Estimates from a network trained on simulations for possibly hypothetical materials.

formula, functional, electron barrier height [eV]
Ir(001) deposited on GaPO4(01−12), ML-r²SCAN+rVV10 with HSE06 band edges, 2.8